Task: estimate the ML-DFT-HSE06 result for NH4H2AsO4 [P2_12_12_1, no. 19].
Answer: estimated least direct gap 6.1 eV

Q: What does ML-DFT-HSE06 give for Ba5AgAs3 [P63/mcm]?
A: The estimated least direct gap is 0.9 eV.

Task: estimate the ML-DFT-r2SCAN result for Cs4BaAc3PrZn3O12 [P2_1/m, no. 11] (remark: 4f levels left out).
Answer: estimated least direct gap 2.9 eV

Q: What does ML-DFT-r2SCAN give for Na2MgTa2Nb2O8 [P2/m, no. 10]?
A: The estimated least direct gap is 1.4 eV.

Task: estimate the ML-DFT-r2SCAN result for B2Sn2O5 [Pbcn, no. 60].
Answer: estimated least direct gap 2.8 eV

Task: estimate the ML-r²SCAN+rVV10 result for Ga2Sn2O5 [C2, no. 5].
Answer: estimated least direct gap 2.5 eV

Task: estimate the ML-DFT-r2SCAN result for Tl2HgF8 [C2/m].
Answer: estimated least direct gap 1.5 eV

Task: estimate the ML-DFT-HSE06 result for CsRbYb2As2 [P4mm, no. 99].
Answer: estimated least direct gap 1.5 eV

Q: What does ML-DFT-HSE06 give for MgAlMoO4 [Imma, no. 74]?
A: The estimated least direct gap is 3.5 eV.

Q: What does ML-DFT-HSE06 give for Ba3MoN4 [P63mc]?
A: The estimated least direct gap is 2.8 eV.

Task: estimate the ML-DFT-HSE06 result for BaHfWO6 [Pc, no. 7].
Answer: estimated least direct gap 4.5 eV

Task: estimate the ML-DFT-r2SCAN result for SnTa2O6 [R3m].
Answer: estimated least direct gap 2.9 eV

Q: What does ML-r²SCAN+rVV10 give for Si6SnGe2Se18 [I-42d]?
A: The estimated least direct gap is 1.8 eV.

Task: estimate the ML-r²SCANh result for Li3Na2Al5Te10 [Pna2_1, no. 33].
Answer: estimated least direct gap 3.0 eV

Task: estimate the ML-r²SCAN+rVV10 result for C8HCsS4O2 [P2_1/c, no. 14].
Answer: estimated least direct gap 1.9 eV

Q: What does ML-r²SCAN+rVV10 give for C14H14P4O4 [P-1, no. 2]?
A: The estimated least direct gap is 3.6 eV.

Task: estimate the ML-DFT-r2SCAN result for Ca5Si2P6 [Pbam, no. 55].
Answer: estimated least direct gap 0.6 eV

Q: What does ML-DFT-HSE06 give for Ge22H16N2O12 [P-1, no. 2]?
A: The estimated least direct gap is 2.7 eV.

Q: What does ML-DFT-HSE06 give for Cs2Ag2NbTe4 [C222]?
A: The estimated least direct gap is 1.2 eV.

Q: What does ML-DFT-r2SCAN give for Y2HfO4 [R3m, no. 160]?
A: The estimated least direct gap is 0.9 eV.

Q: What does ML-r²SCAN+U give for K2U2O7 [C2/m, no. 12]?
A: The estimated least direct gap is 2.3 eV.

Task: estimate the ML-HSEsol result for Pb2SeBr2 [P-3m1, no. 164].
Answer: estimated least direct gap 2.0 eV

Q: What does ML-DFT-HSE06 give for Nd2Au2Ti3O10 [Cmce, no. 64] (remark: 4f levels left out)?
A: The estimated least direct gap is 2.3 eV.

Q: What does ML-DFT-HSE06 give for CsRbEu2Sb2 [P4mm, no. 99]?
A: The estimated least direct gap is 1.5 eV.

Task: estimate the ML-DFT-HSE06 result for La3LuO6 [Ia-3].
Answer: estimated least direct gap 4.4 eV

Task: estimate the ML-r²SCAN+rVV10 result for Ca3OSe2 [C2/c, no. 15].
Answer: estimated least direct gap 3.2 eV

Q: What does ML-r²SCAN+rVV10 give for C16H8F4I2N4 [P-1, no. 2]?
A: The estimated least direct gap is 2.5 eV.

Q: What does ML-DFT-HSE06 give for NaMgF3 [Pnma, no. 62]?
A: The estimated least direct gap is 9.3 eV.

Q: What does ML-DFT-HSE06 give for SrCu(CO3)F2 [P6_3/m, no. 176]?
A: The estimated least direct gap is 4.1 eV.

Task: estimate the ML-r²SCAN+U result for LiCdNp2O8 [P-1, no. 2].
Answer: estimated least direct gap 1.5 eV

Task: estimate the ML-r²SCAN+rVV10 result for GeCS4 [P222_1, no. 17].
Answer: estimated least direct gap 2.4 eV

Q: What does ML-DFT-HSE06 give for LiCa2TcO6 [I4/m, no. 87]?
A: The estimated least direct gap is 2.6 eV.